Estimated by a model fitted to DFT

crystal	theory	remark	work of interfacial separation [J m⁻²]
P4/mbm V₃B₂ (100) deposited on I4/mmm SnF₄ (001)	estimated r2SCAN+rVV10	this method failed a lab check: work of separation	3.07
P-6m2 TaN (10-11) deposited on Cmcm CsCuO (110)	estimated r2SCAN+rVV10	this method failed a lab check: work of separation	0.46
R-3m Sb(01-15) on Fm-3m BaF2(111)	estimated r2SCAN+rVV10	this method failed a lab check: work of separation	0.21
Fm-3m Pb (100) deposited on P4₃2₁2 ZnP₂ (001)	estimated r2SCAN+rVV10	this method failed a lab check: work of separation	0.67
Fm-3m NdTe(100) on P63mc GaN(10-10)	estimated r2SCAN+rVV10	this method failed a lab check: work of separation	1.38
P4/nmm PrOCl(001) on Fm-3m SnF3(100)	estimated r2SCAN+rVV10	-	0.34
Pm-3m NiAl (110) deposited on Cmc2₁ Ca₃Ti₂O₇ (100)	estimated r2SCAN+rVV10	this method failed a lab check: work of separation	1.14
I-43d Sc₄C₃ (110) deposited on P6₃/mmc MoTe₂ (0001)	estimated r2SCAN+rVV10	-	1.42